According to ML-r²SCAN+rVV10, I-42d CdSiAs2(110) on I41/amd ZrSiO4(110) has an interfacial dipole energy of 0.30 eV.
At the ML-r²SCAN+rVV10 level, I4/mmm Ba2HfS4(110) on P31c Ge3N4(10-10) shows an interfacial dipole energy of 0.06 eV.
According to ML-r²SCAN+rVV10, R3m InSe(0001) on Fm-3m PdF2(111) has an interfacial dipole energy of -0.90 eV.
According to ML-r²SCAN+rVV10, orthorhombic Sb<sub>2</sub>Se<sub>3</sub>(100) covered by tetragonal SrHBr(001), fit 2 has an interfacial dipole energy of 0.16 eV.
At the ML-r²SCAN+rVV10 level, Fm-3m Al(111) on Pbcm CaNb2O4(010) shows an interfacial dipole energy of 1.87 eV.
According to ML-r²SCAN+rVV10, Ta (110)/Cs2PtCl6 (111) has an interfacial dipole energy of 0.10 eV.
At the ML-r²SCAN+rVV10 level, P213 RuSi(100) on R-3m SrNiF6(10-10) shows an interfacial dipole energy of -2.94 eV.
According to ML-r²SCAN+rVV10, rhombohedral Th<sub>3</sub>N<sub>4</sub>(0001) covered by orthorhombic Ca<sub>2</sub>Al<sub>2</sub>O<sub>5</sub>(110) has an interfacial dipole energy of -1.23 eV.
At the ML-r²SCAN+rVV10 level, rhombohedral Cr<sub>2</sub>O<sub>3</sub>(0001) covered by orthorhombic TaB(001) shows an interfacial dipole energy of 0.60 eV.
At the ML-r²SCAN+rVV10 level, F-43m GaN(110) on Ibam Ba2ZnAs2(010) shows an interfacial dipole energy of 2.01 eV.
According to ML-r²SCAN+rVV10, trigonal AlPO<sub>4</sub>(0001) covered by monoclinic NbAs<sub>2</sub>(001) has an interfacial dipole energy of -1.65 eV.
At the ML-r²SCAN+rVV10 level, Ia-3 Sc2O3(100) on P3221 SiO2(01-11) shows an interfacial dipole energy of -2.45 eV.
At the ML-r²SCAN+rVV10 level, tetragonal Sr<sub>4</sub>P<sub>2</sub>O(110) covered by cubic HfC(100) shows an interfacial dipole energy of 1.91 eV.
According to ML-r²SCAN+rVV10, P21/m PbTi3O7(001) on R-3m Ba2NF(10-14), fit 2 has an interfacial dipole energy of 2.58 eV.
According to ML-r²SCAN+rVV10, orthorhombic BeAl<sub>2</sub>O<sub>4</sub>(101) covered by tetragonal MgGeP<sub>2</sub>(001) has an interfacial dipole energy of 1.19 eV.
According to ML-r²SCAN+rVV10, tetragonal SnO<sub>2</sub>(100) covered by monoclinic Pt<sub>3</sub>Si(10-1) has an interfacial dipole energy of -0.92 eV.
At the ML-r²SCAN+rVV10 level, P-6m2 MoP(10-10) on Fd-3m Si(111), fit 3 shows an interfacial dipole energy of 0.74 eV.
According to ML-r²SCAN+rVV10, Pm-3m PrMg(110) on Fd-3m Si(100), fit 4 has an interfacial dipole energy of -1.14 eV.
At the ML-r²SCAN+rVV10 level, Fm-3m LiF(100) on R-3 CaSnF6(01-12) shows an interfacial dipole energy of -0.32 eV.
At the ML-r²SCAN+rVV10 level, tetragonal Pb<sub>2</sub>ZrTiO<sub>6</sub>(110) [perovskite (100)] covered by orthorhombic TaIrTe<sub>4</sub>(001) shows an interfacial dipole energy of -0.32 eV.
At the ML-r²SCAN+rVV10 level, tetragonal BaSrTi<sub>2</sub>O<sub>6</sub>(100) [perovskite (110)] covered by cubic YN(100) shows an interfacial dipole energy of -0.96 eV.
According to ML-r²SCAN+rVV10, orthorhombic ThSe<sub>2</sub>(101) covered by cubic AlP(110) has an interfacial dipole energy of 0.06 eV.
According to ML-r²SCAN+rVV10, tetragonal Sr<sub>4</sub>P<sub>2</sub>O(001) covered by cubic InAs(111)A has an interfacial dipole energy of 1.46 eV.
According to ML-r²SCAN+rVV10, trigonal Pd<sub>3</sub>P<sub>2</sub>S<sub>8</sub>(0001) covered by monoclinic ZnSiO<sub>3</sub>(100) has an interfacial dipole energy of 0.85 eV.